| Compound | Symmetry | System | Method | Remark | Result |
|---|---|---|---|---|---|
| amorphous Zn49Sc27W24 oxide | - | - | ML-r²SCAN+rVV10 | a learned potential made the glass | ρ 5.66 g/cm^3 |
| glassy Si0.78Mg0.13Sr0.09OxNy (N/(N+O) = 0.14) | - | - | an ML model of a learned potential | - | ρ 2.66 g/cm^3 |
| ThTe2 | P-3m1 | (10-10) surface, from the bulk band edges | ML-HSE | - | E_vac − E_VBM 5.88 eV |
| CaTi3Cd2O9 | Imma | - | ML-HSE | - | ε_inf 5.19 |
| Sr3Hg2Tl | Cmmm | - | ML-r²SCAN | - | ΔE_f -0.54 eV per atom |
| V(110) bonded to MnP-structured PdSi(111) | - | - | ML-r²SCAN+rVV10 | this method failed a lab check | work of separation W_sep 4.16 J/m2 |
| RbAgHfSe3 | Cmcm | interstitial Se, in the growth that favours it most | ML-r²SCAN with HSE06 band edges | further charges may be stable | energy of defect formation with the Fermi level at the gap centre 1.51 eV |
| MnFeF6 | P-1 | Al on Fe's site | ML-DD-RSH-CAM | further charges may be stable | acceptor ionization energy (0/-) 4.49 eV |